Surrogate-model predictions

crystal	theory	remark	work of separation [J m⁻²]
cubic strontium titanate (110) covered by tetragonal Zr$_3$Te(110)	ML-r2SCAN+rVV10	this method failed a lab check: work of separation	2.5
tetragonal zinc aluminum selenide (100) covered by rhombohedral molybdenum disulfide (0001)	ML-r2SCAN+rVV10	-	0.2
Cu(001) on TiSi(001) (FeB structure)	ML-r2SCAN+rVV10	this method has passed no lab check, and failed one on pairs that react	2.9
hexagonal rhenium(0001) covered by hexagonal yttrium diboride (11$\bar{2}$0)	ML-r2SCAN+rVV10	-	3.7
Im-3m Na(110) on Fd-3m LiGa(110)	ML-r2SCAN+rVV10	-	0.8
I4/mmm MoSi2(001) on Fm-3m CaF2(110)	ML-r2SCAN+rVV10	this method failed a lab check: work of separation	0.7
monoclinic indium tantalate (110) covered by orthorhombic nickel diantimonide (010)	ML-r2SCAN+rVV10	this method failed a lab check: work of separation	0.8
tetragonal diiron boride (211) covered by cubic ErMg(110)	ML-r2SCAN+rVV10	-	3.2
hexagonal hafnium diboride (0001) covered by cubic YIr$_2$(111)	ML-r2SCAN+rVV10	-	5.3
orthorhombic calcium zirconate (100) covered by cubic MgAg(100)	ML-r2SCAN+rVV10	this method failed a lab check: work of separation	1.3
trigonal dititanium oxide (10$\bar{1}$0) covered by tetragonal cobalt distannide (110)	ML-r2SCAN+rVV10	-	3.9
tetragonal ruthenium dioxide (101) covered by orthorhombic YGe$_3$(001)	ML-r2SCAN+rVV10	-	2.2
hexagonal CaIn$_2$P$_2$(10$\bar{1}$0) covered by cubic niobium monoxide (110)	ML-r2SCAN+rVV10	this method failed a lab check: work of separation	1.1
I4/mcm Pt3Ge(101) on Pm-3m BaMoO3(100)	ML-r2SCAN+rVV10	-	1.8
tetragonal cobalt(II) fluoride (100) covered by tungsten(100) [Im$\bar{3}$m]	ML-r2SCAN+rVV10	this method failed a lab check: work of separation	2.2
cubic gallium nitride (110) covered by rhombohedral barium hexafluoronickelate(IV) (11$\bar{2}$0)	ML-r2SCAN+rVV10	-	0.9